| Formula | Space group | Theory | G [GPa] |
|---|---|---|---|
| tetragonal ordered InAs0.2P0.8 | No. 123 | ML-r²SCAN+rVV10 | 43.0 |
| Ra6GeN8 | Fm-3m | ML-r²SCAN | 25.7 |
| orthorhombic CrNiPt3 | No. 63 | ML-r²SCAN | 94 |
| rhombohedral Li4Al3Te6I | No. 146 | ML-r²SCAN+D4 | 12.9 |